These calculated values have been blurred a little, so none is exact.

We report the approximate hybrid DFT (HSE06) 2D migration barrier in the (0 0 1) plane for interstitial Na diffusion in bulk 2H-molybdenum disulphide (+1 charge state) (remark: r2SCAN's barrier changed by -0.16 eV from the smaller supercell to the larger, so it may not be converged in the cell's size) as 1.4 eV.
Note on interstitial B diffusion in tetragonal stannous oxide (+1 charge state) (remark: r2SCAN's barrier changed by +0.57 eV from the smaller supercell to the larger, so it may not be converged in the cell's size): 2D migration barrier in the (0 0 1) plane with approximate hybrid DFT (HSE06) is 1.33 eV.
Within the approximate DFT (r2SCAN) approximation, the migration barrier in all three dimensions for vacancy-assisted diffusion of substitutional Ag on Ni sites in fluorite-type nickel disilicide (remark: In r2SCAN the search met a form with two or more host atoms on other elements' sites, 3.2 eV under the path's top) takes the value about 4.3 eV.
Q: What is the approximate DFT (r2SCAN) migration barrier in all three dimensions for vacancy-assisted diffusion of substitutional Co on Au sites in fcc gold? A: about 0.56 eV.
Entry for S migration by the vacancy mechanism in GaAs (F-43m, zinc-blende, on As's site, paired with a vacancy of As, charge -2): approximate hybrid DFT (HSE06) migration barrier in all three dimensions = 3.42 eV.
In the case of interstitial La diffusion in rutile titania (+3 charge state) (remark: The r2SCAN search in the smaller supercell gave a path whose top lies 0.3 eV above this path's highest saddle in that same cell; r2SCAN's barrier changed by -0.38 eV from the smaller supercell to the larger, so it may not be converged in the cell's size; In r2SCAN a form with the displaced host atom further from the guest, or the host further rearranged, lies up to 0.7 eV below the lowest compact form), the migration barrier in all three dimensions from approximate hybrid DFT (HSE06) is about 2.09 eV.
Our approximate DFT (r2SCAN) estimate of the 2D migration barrier in the (0 0 1) plane for interstitial Ta diffusion in tetragonal stannous oxide (+3 charge state) (remark: r2SCAN's barrier changed by +0.70 eV from the smaller supercell to the larger, so it may not be converged in the cell's size) is 2.0 eV.
Approximate DFT (r2SCAN) puts the migration barrier along [0 0 1] for Ag migration by the interstitial mechanism in SiO2 (P3221, α-quartz, charge 0, unpaired electrons: 1) (remark: The lowest form's or the saddle's largest moves, in the smaller cell and then in HSE06, add up to over 0.8 Å, so HSE06's value is less sure) at about 0.1 eV.
In approximate hybrid DFT (HSE06), the 2D migration barrier in the (0 0 1) plane associated with vacancy-assisted diffusion of substitutional Bi on Si sites in 4H-silicon carbide (+1 charge state, unpaired electrons: 2) is about 6.4 eV.
System: interstitial H diffusion in zinc-blende ZnS (-1 charge state); functional: approximate hybrid DFT (HSE06); migration barrier in all three dimensions: about 1.68 eV.
We consider interstitial vanadium diffusion in hexagonal boron nitride (+2 charge state, unpaired electrons: 3), for which the approximate hybrid DFT (HSE06) 2D migration barrier in the (0 0 1) plane is about 2.01 eV.
For the 2D migration barrier in the (0 0 1) plane for Si migration by the interstitial mechanism in MoS2 (P63/mmc, bulk 2H, charge +2), the approximate hybrid DFT (HSE06) value is about 1.53 eV.
Method: approximate hybrid DFT (HSE06); property: 2D migration barrier in the (0 0 1) plane; structure: interstitial K diffusion in wurtzite aluminum nitride (+1 charge state) (remark: r2SCAN's barrier changed by +0.34 eV from the smaller supercell to the larger, so it may not be converged in the cell's size); value: 0.9 eV.
Next is interstitial Ge diffusion in zinc-blende indium(III) phosphide (+2 charge state), where approximate DFT (r2SCAN) puts the migration barrier in all three dimensions at 1.4 eV.
